Rough figures, taken from calculations and perturbed at random

At the approximate HSE06 level, a V_Y-N_O pair in bixbyite yttrium oxide shows a binding energy (positive if they attract) (N_O(+2) + v_Y(0) → N_O–v_Y(+2)) of 5.3 eV. At the approximate HSE06 level, a W_Hf-S_O pair in monoclinic hafnium oxide (P2_1/c, #14) (remark: some electrons of S_O–W_Hf(-3) may be the host's own; some electrons of W_Hf(-3) may be the host's own; a level of S_O–W_Hf may be missing) shows a binding energy (positive if they attract) (S_O(0) + W_Hf(-3) → S_O–W_Hf(-3)) of 1.11 eV. According to approximate r2SCAN, Co diffusing interstitially in MoS2 (molybdenum disulfide) (P6_3/mmc, #194) (bulk 2H, 1+ charge state, unpaired electrons: 2) has a migration barrier (within the (0 0 1) plane) of 0.54 eV. At the approximate HSE06 level, the Ba_Zr defect in monoclinic zirconia (P2_1/c, #14) (remark: the host may rearrange around Ba_Zr(+1); a lower state of Ba_Zr(+1) may be missing; the host may rearrange around Ba_Zr(0)) shows a transition level above valence band (+1/0) of 1.18 eV. At the approximate HSE06 level, B on Ge's site next to interstitial H in zinc-blende SiGe (F-43m) (an ordered alloy) shows a binding energy (positive if they attract) (Fermi level at mid-gap) of 1.11 eV. At the approximate HSE06 level, S diffusing interstitially in YOF (yttrium oxyfluoride) (R-3m, #166) (rhombohedral, 2+ charge state) (remark: In r2SCAN a form with the displaced host atom further from the guest, or the host further rearranged, lies up to 0.6 eV below the lowest compact form; In r2SCAN the search met a form with two or more host atoms on other elements' sites, 2.3 eV under the path's top) shows a migration barrier (within the (0 0 1) plane) of 1.76 eV. According to approximate HSE06, B on Si's site next to C on O's site in alpha-quartz SiO2 (P3221) has a transition level above valence band (+1/0) of 3.5 eV. At the approximate HSE06 level, P vacancy in zinc-blende InP (F-43m) shows a transition level above valence band (+1/-1) of 0.97 eV. At the approximate HSE06 level, an O_i-H_i pair in α-alumina shows a transition level below conduction band (+1/-1) of 4.72 eV. At the approximate HSE06 level, As on N's site next to P on N's site in wurtzite GaN (P63mc) shows a binding energy (positive if they attract) (As_N(+1) + P_N(+1) → As_N–P_N(+2)) of 1.54 eV. At the approximate HSE06 level, a Mg_Hf-Ga_Hf pair in ordered Hf0.5Zr0.5O2 (Pc, #7) (compositionally ordered alloy) (remark: the host may rearrange around Ga_Hf–Mg_Hf(-1); the host may rearrange around Mg_Hf(0)) shows a binding energy (positive if they attract) (Ga_Hf(-1) + Mg_Hf(0) → Ga_Hf–Mg_Hf(-1)) of 0.54 eV. At the approximate HSE06 level, a H_i-In_Si pair in silicon-I shows a binding energy (positive if they attract) (between neutral defects) of 1.55 eV. At the approximate HSE06 level, a V_La-N_O pair in hexagonal lanthanum oxide (P-3m1, #164) (remark: N_O–v_La(+4) may not be converged; N_O(+4) may not be converged; the host may rearrange around v_La(0)) shows a binding energy (positive if they attract) (N_O(+4) + v_La(0) → N_O–v_La(+4)) of 4.94 eV. At the approximate HSE06 level, a V_Ga-Zn_Ga pair in InGaZnO4 (IGZO) (P2/m, #10) (compositionally ordered alloy) (remark: the host may rearrange around Zn_Ga–v_Ga(0); the host may rearrange around v_Ga(0); v_Ga can rearrange into a lower defect) shows a binding energy (positive if they attract) (between neutral defects) of 1.44 eV. At the approximate HSE06 level, Si on C's site next to vanadium (V, which isn't a vacancy) on Si's site in 4H-SiC (P63mc) shows a binding energy (positive if they attract) (Si_C(+1) + vanadium_Si(+1) + h⁺ → Si_C–vanadium_Si(+3)) of 1.45 eV. According to approximate r2SCAN, Ge diffusing interstitially in WS2 (tungsten disulfide) (P6_3/mmc, #194) (bulk 2H, 2+ charge state) (remark: r2SCAN's barrier changed by -0.18 eV from the smaller supercell to the larger, so it may not be converged in the cell's size) has a migration barrier (within the (0 0 1) plane) of 1.36 eV. According to approximate HSE06, B on C's site next to S on C's site in C (Fd-3m) has a transition level below conduction band (+1/0) of 1.33 eV. At the approximate r2SCAN level, Cl diffusing interstitially in LiTaO3 (lithium tantalate) (R3c, #161) (rhombohedral, 1- charge state) (remark: In r2SCAN another form that isn't compact lies up to 0.3 eV below the one that the barrier counts from) shows a migration barrier (in all three dimensions) of 0.79 eV. According to approximate r2SCAN, Au migration by the interstitial mechanism in ZnTe (F-43m) (zinc-blende, charge -1) has a migration barrier (in all three dimensions) of 0.45 eV. According to approximate HSE06, B on Ga's site next to B on Ga's site in zinc-blende GaAs (F-43m) has a binding energy (positive if they attract) (B_Ga(0) + B_Ga(0) → B_Ga–B_Ga(0)) of -0.38 eV. At the approximate HSE06 level, a Li_i-Li_Ga pair in β-gallium oxide (C2/m, #12) (remark: the host may rearrange around Li_Ga–Li_i(+2)) shows a transition level above valence band (+2/+1) of 0.24 eV. According to approximate HSE06, Hf on Ge's site next to N on O's site in α-quartz GeO2 (P3121) (remark: the host may rearrange around Hf_Ge–N_O(+2)) has a transition level above valence band (+2/+1) of 1.4 eV. According to approximate HSE06, a Zr_Al-Ca_Al pair in wurtzite aluminum nitride (P6_3mc, #186) has a binding energy (positive if they attract) (Fermi level at the conduction band's bottom) of -0.53 eV. According to approximate HSE06, a H_i-N_O pair in cubic indium oxide has a binding energy (positive if they attract) (N_O(-1) + H_i(+1) → N_O–H_i(0)) of 1.46 eV.